Machine-learning estimates, not calculations

According to ML-HSE06, one Mn atom in an interstitial position in the first coordination shell of a single Nb atom replacing Hf in m-HfO2 (remark: shallow levels aren't counted) has a location of ε(0/-1) above the valence band edge of 4.37 eV.